Output of a DFT surrogate for possibly hypothetical materials

ML-r2SCAN meta-GGA gives hexagonal Rb3Mn2H9 [P6_3/mmc] a spacing between the uppermost valence band and the next one of like spin of 0.004 eV.